Estimates for ideal, clean interfaces

compound; functional; remark; result
Co2MnSn(100) covered by SrTl(110); ML-predicted r2SCAN+rVV10; -; work of separation (WoS) 2.6 J/m²
P4/mmm MnPt(101) on R3m MoS2(0001); ML-predicted r2SCAN+rVV10; this method failed a lab check: work of separation; work of separation (WoS) 1 J/m²
CuAlSe2(101) covered by SrHg(110); ML-predicted r2SCAN+rVV10; this method failed a lab check: work of separation; work of separation (WoS) 1.2 J/m²
YPt3(100) covered by PdHg(110); ML-predicted r2SCAN+rVV10; -; work of separation (WoS) 2.9 J/m²
Au(001) on CaCO3(10−14) (calcite structure); ML-predicted r2SCAN+rVV10; this method failed a lab check: a work of adhesion's change between two substrates; interfacial cleavage energy 0.6 J/m²
MgH2(101) covered by Ni(100); ML-predicted r2SCAN+rVV10; this method failed a lab check: work of separation; work of separation (WoS) 2.5 J/m²
ThRh3(111) covered by CuAl2(211); ML-predicted r2SCAN+rVV10; -; work of separation (WoS) 3.8 J/m²
Pm-3m ScPd3(111) on I-42m Cu2HgGeS4(103); ML-predicted r2SCAN+rVV10; this method failed a lab check: work of separation; work of separation (WoS) 1.8 J/m²
perovskite CaSnO3(010) covered by Fe(110); ML-predicted r2SCAN+rVV10; this method failed a lab check: work of separation; work of separation (WoS) 2.6 J/m²
rhombohedral LaAlO3(11-20) covered by NbB2(0001); ML-predicted r2SCAN+rVV10; this method failed a lab check: work of separation; work of separation (WoS) 2 J/m²
ZrRu(111) covered by Ta2C(0001); ML-predicted r2SCAN+rVV10; -; work of separation (WoS) 4.9 J/m²
Fm-3m Ni(110) on P6/mmm ThNi2(0001); ML-predicted r2SCAN+rVV10; -; work of separation (WoS) 4.9 J/m²
CaHBr(001) covered by ScPtSb(110); ML-predicted r2SCAN+rVV10; -; work of separation (WoS) 0.3 J/m²
Pm-3m SrZrO3(110) on P4/nmm LaOF(001); ML-predicted r2SCAN+rVV10; -; work of separation (WoS) 1.8 J/m²
Imma BaAg2(011) on P63mc MoN(11-20); ML-predicted r2SCAN+rVV10; -; work of separation (WoS) 1.7 J/m²
AuSn4(110) covered by Mo3Si(110); ML-predicted r2SCAN+rVV10; -; work of separation (WoS) 3.5 J/m²
Ta2Te3(20-1) covered by Pd7Se2(10-1); ML-predicted r2SCAN+rVV10; -; work of separation (WoS) 1.1 J/m²
P63/mmc MoSe2(0001) on Fm-3m RbI(100); ML-predicted r2SCAN+rVV10; -; work of separation (WoS) 0.2 J/m²
YB2(11-20) covered by FeRh(100); ML-predicted r2SCAN+rVV10; -; work of separation (WoS) 3.6 J/m²
I4/mmm In(101) on P-3m1 Ba3MgNb2O9(0001); ML-predicted r2SCAN+rVV10; this method failed a lab check: work of separation; work of separation (WoS) 1 J/m²
Zr(0001) on BeO(11−20) (wurtzite structure); ML-predicted r2SCAN+rVV10; this method failed a lab check: a work of adhesion's change between two substrates; interfacial cleavage energy 1.3 J/m²
Pm-3m Ba3SnO(111) on Fd-3m LiGa(111); ML-predicted r2SCAN+rVV10; -; work of separation (WoS) 1.1 J/m²
I-42d CuInSe2(101) on P42/mnm GeO2(110); ML-predicted r2SCAN+rVV10; -; work of separation (WoS) 0.9 J/m²
GaAs(110) covered by PdTe(10-10); ML-predicted r2SCAN+rVV10; this method failed a lab check: work of separation; work of separation (WoS) 1 J/m²
Al5C3N(0001) covered by PaAs2(001); ML-predicted r2SCAN+rVV10; this method failed a lab check: work of separation; work of separation (WoS) 0.6 J/m²
RbYS2(11-20) covered by MgO2H2(0001); ML-predicted r2SCAN+rVV10; -; work of separation (WoS) 0.5 J/m²
Nb2AlC(10-10) covered by MgAu(110); ML-predicted r2SCAN+rVV10; -; work of separation (WoS) 2 J/m²
TaN(10-10) [P-6m2] covered by Fe3Al2Si4(001); ML-predicted r2SCAN+rVV10; -; work of separation (WoS) 2.6 J/m²
MnGa(001) covered by Er(0001); ML-predicted r2SCAN+rVV10; -; work of separation (WoS) 3.1 J/m²
R-3m Bi2Te2S(0001) on F-43m GaSb(111)B; ML-predicted r2SCAN+rVV10; -; work of separation (WoS) 0.3 J/m²
Pm-3m TiIr3(100) on Pm-3m RbAu(100); ML-predicted r2SCAN+rVV10; this method failed a lab check: work of separation; work of separation (WoS) 1.8 J/m²
I4/mmm OsAl2(001) on P42/mnm SnO2(100); ML-predicted r2SCAN+rVV10; -; work of separation (WoS) 2.5 J/m²